Surrogate-model predictions

Q: What does surrogate HSE06 give for a defect pair of boron at the molybdenum position and rhenium at the molybdenum position in 2H-molybdenum disulfide (space group P6_3/mmc)?
A: The binding energy (positive if they attract) (between neutral defects) is 1.26 eV.

Task: estimate the ML-predicted HSE06 result for a defect pair of oxygen on the gallium site and phosphorus at the gallium position in monoclinic gallium oxide.
Answer: binding energy (positive if they attract) (O_Ga(+1) + P_Ga(+2) → O_Ga–P_Ga(+3)) 0.25 eV

Task: estimate the ML-HSE06 result for a defect pair of gallium at the oxygen position and yttrium at the silicon position in α-quartz silica (space group P3_221).
Answer: binding energy (positive if they attract) (Fermi level at the conduction band's bottom) -0.74 eV

Q: What does estimated HSE06 give for molybdenum interstitial migration in wurtzite aluminum nitride (q = +3)?
A: The migration barrier is 2.16 eV.